Compound	Symmetry	Theory	Remark	Highest-frequency Γ mode without LO–TO splitting [1/cm]
Mo$_{5}$W$_{12}$Se$_{14}$S$_{36}$	P1	ML-r2SCAN+rVV10	without LO-TO splitting	494
Al5As3Se3	Pmm2	ML-r2SCANh	without LO-TO splitting	432
Ca4HfN4	P-1	ML-r2SCAN	without LO-TO splitting	688
AlSn2F6	P-1	ML-r2SCAN+U+rVV10	without LO-TO splitting	637
Ca$_{2}$Nd$_{3}$Cu$_{5}$Sb$_{10}$	P4/mmm	ML-r2SCAN	without LO-TO splitting	209
GdScBi2O6	P-1	ML-r2SCANh	without LO-TO splitting	646
Na$_{2}$Tm$_{3}$PuBi$_{2}$Se$_{10}$	P1	ML-r2SCAN+rVV10	without LO-TO splitting	201
Ba$_{2}$Ca$_{4}$Zn$_{3}$SbN$_{5}$	P2$_{1}$/m	ML-r2SCAN+rVV10	without LO-TO splitting	627
MnHf$_{2}$TeO$_{8}$	Cmmm	ML-r2SCAN+U	without LO-TO splitting	782
YScMgCo	P4mm	ML-r2SCAN	without LO-TO splitting	253
Mg3TaRuO7	Pmc21	ML-r2SCAN	without LO-TO splitting	788
BaMgCdO$_{3}$	Cmc2$_{1}$	ML-HSE06	without LO-TO splitting	608
AgAl$_{2}$AsSe$_{2}$	I$\bar{4}$m2	ML-r2SCAN	without LO-TO splitting	401
Ba$_{4}$SbAsO	I4mm	ML-r2SCAN+rVV10	without LO-TO splitting	267
Fe$_{2}$GdF$_{9}$	P$\bar{3}$m1	ML-r2SCAN+U	without LO-TO splitting	642
CdIn$_{3}$AsTe$_{4}$	P1	ML-r2SCAN+rVV10	without LO-TO splitting	207